A machine-learned model estimated all of the following values to approximate the stated functional; they are not calculations or measurements. Some random noise has been added.

The surrogate HSE06 result for the binding energy of a complex of H on a host lattice site and W on the C sublattice at nearest-neighbour separation in C (remark: all defects neutral) is about 7.1 eV.
Surrogate HSE06 | the first-neighbour pair formed by the Al_i defect and one Ti atom in place of a host Ce atom in fluorite CeO2 (remark: all defects neutral) | pairwise binding energy | about 3.0 eV
For reference, the surrogate HSE06 defect-pair binding energy (all species neutral, positive for attraction) for substitutional Ag on the Be site and interstitial Ta on neighbouring sites in wurtzite BeO is 7.05 eV.
[surrogate HSE06] The defect-pair binding energy (all species neutral, positive for attraction) for one Mo atom in an interstitial position and interstitial Ni on neighbouring sites in HfO2 (P21/c) is 0.4 eV.
For the Sb-on-O substitution in the first coordination shell of a single Cl atom replacing O in cuprite Cu2O, the neutral-pair binding energy (positive when the pair is more stable than its separate neutral parts) expected from surrogate HSE06 is about 1.1 eV.
Going by surrogate HSE06, the pair binding energy for one O atom in an interstitial position directly beside the N_O substitutional defect in Al2O3 (R-3c) (remark: all defects neutral) should be about 1.1 eV.
For reference, the surrogate HSE06 pair binding energy (energy of the isolated neutral defects minus that of the neutral pair) for the 1NN complex of the C-on-O substitution with one Ni atom in an interstitial position in ZrO2 is 4.11 eV.
For the binding energy (energy released when two neutral defects form a neutral pair) for an extra S atom between lattice sites directly beside the Cr interstitial in ZrO2, the surrogate HSE06 value is 3.4 eV.
Note on the 1NN complex of the Pd_i defect with Cl at an interstitial site in 3C-SiC: pairing energy (isolated neutral defects minus neutral pair, positive if bound) with surrogate HSE06 is about 2.4 eV.
Estimated pairing energy (isolated neutral defects minus neutral pair, positive if bound) for cubic BN with the Pd interstitial sitting right next to an extra Co atom between lattice sites (surrogate HSE06): about 3.1 eV.
For a system consisting of β-Ga2O3 with the Si_Ga substitutional defect sitting right next to interstitial vanadium, the surrogate HSE06 defect-pair binding energy (all species neutral, positive for attraction) is -0.60 eV.
Estimated neutral complex binding energy for an interstitial Pt atom and vanadium at a site normally held by Si in adjacent positions in the 3C-SiC lattice (surrogate HSE06): 1.8 eV.
